BaNi2Fe2O8 (space group R-3); ML-PBEsol+U; static permittivity: 17.2
Mo6C5 (space group Amm2, No. 38), (3 1 1) facet; ML-PBEsol; surface energy: 3.06 J/m2
Zr (zirconium) (space group P6/mmm, No. 191), dilute limit of Zn doping; ML-r²SCAN; heat of solution from its element: -0.12 eV
CaI2(0001) [P-3m1]/BaTiSi3O9(0001) [P-6c2]; ML-r²SCAN+rVV10 with HSE06 band edges; valence offset (film less substrate): 1.32 eV
melt-quenched amorphous 54Bi2O3·46B2O3; ML-r²SCAN+rVV10 (remark: a learned potential made the glass); Young's modulus: 48.3 GPa
TlGaO3 (space group P-3m1, No. 164); ML-r²SCAN; static permittivity: 18.6
melt-quenched amorphous 37.9Al2O3·44.1SiO2·17.9MgO; ML-r²SCAN with HSE06's shift (remark: a learned potential made the glass; this method failed a lab check); estimated Tauc gap: 5.85 eV
W5Ni4 (space group I4/mmm, No. 139), (3 0 1) facet; ML-r²SCAN; work function: 4.99 eV
CsNaPtAs2 (space group Cmcm); ML-HSE06; electronic permittivity: 8.7
a-HfO2–crystalline Re3Ti interface; ML-r²SCAN (remark: a learned potential made the glass); unrelaxed work of separation: 3.17 J/m²
SrAuGaSe3 (space group C2/m, No. 12), neutral V_Sr, under strontium-rich conditions; ML-r²SCAN; defect formation energy: 5.70 eV
SrCu2O2(101) [I41/amd]/CuGaS2(101) [I-42d]; ML-r²SCAN+rVV10 with HSE06 band edges; valence offset (film less substrate): -0.19 eV